* glassy tantalum lanthanum niobium oxide (Ta₀.₆₉La₀.₂₂Nb₀.₀₉O₂.₂₈): ML-r2SCAN+rVV10 (remark: a learned potential made the glass) formation energy -3.20 eV/atom
* amorphous Co47Fe38Nb15: ML-r2SCAN meta-GGA (remark: a learned potential made the glass) formation energy 0.08 eV/atom
* glassy Ge-Se-As (34 at.% Se and 19 at.% As, balance Ge): ML-r2SCAN+rVV10 (remark: a learned potential made the glass) formation energy -0.03 eV/atom
* amorphous Ag72Ga28 oxide: ML-r2SCAN+rVV10 (remark: a learned potential made the glass) formation energy -1.05 eV/atom
* glassy Ge-Te-As (22 at.% Te and 21 at.% As, balance Ge): ML-r2SCAN+rVV10 (remark: a learned potential made the glass) formation energy 0.12 eV/atom
* glassy Si₃₄Ca₁₀.₂O₁₁.₂N₄₄.₇: ML-r2SCAN+rVV10 (remark: a learned potential made the glass) formation energy -1.56 eV/atom
* glassy Si₃₃.₂Al₉.₉O₈N₄₈.₉: ML-r2SCAN+rVV10 (remark: a learned potential made the glass) formation energy -1.37 eV/atom
* glassy (In₀.₇La₀.₃)₂O₃: ML-r2SCAN+rVV10 (remark: a learned potential made the glass) formation energy -2.36 eV/atom